Throughout this document, values are a machine-learned model's estimates of what the named functional would produce, not calculations or measurements. Some random noise has been added.

The value we adopt for the estimated HSE06 neutral-pair binding energy (positive when the pair is more stable than its separate neutral parts) of the nearest-neighbour pair of an adsorbed Ni atom and a single O adatom in 1L MoSe2 is 1.45 eV.
Based on estimated HSE06, the complex binding energy (positive means attraction) for neutral defects for the Hf–Cr complex (Hf_Ti–Crᵢ) in antiferrodistortive SrTiO₃ is estimated at 0.9 eV.
Based on estimated HSE06, the binding energy (positive = bound) for neutral defects for the (Ge_Ga–Re_Ga) defect complex in monoclinic InGaZnO4 (indium gallium zinc oxide) (No. 10, ordered alloy phase) is estimated at about -0.41 eV.
For Co_In–Te_As in CuAu-I ordered InGaAs2 (P-4m2, long-range-ordered alloy), estimated HSE06 gives the pairing energy (neutral pair from neutral constituents, isolated defects minus complex) as 0.9 eV.
We report the estimated HSE06 binding energy of the complex (positive means attraction) for neutral pair from neutral constituents for the titanium-yttrium pair (Ti_Ga–Y_Ga) in GaSb-I as about 0.3 eV.
The neutral-state binding energy obtained with estimated HSE06 for one H atom in place of a host S atom and a vacant S site on neighbouring sites in 1L WS2 is 1.0 eV.
The short answer is that the estimated HSE06 binding energy (positive if they attract) (between neutral defects) for F on C's site next to S on C's site in 4H-SiC (P63mc) is 1.44 eV.
